Machine-learning estimates, not calculations

Crystal, Theory, Ideal work of separation [J/m2]
P6_3/mmc Cr2AlC (0001)/Pm-3m FeNi3 (100), ML-predicted r2SCAN+rVV10, 6.15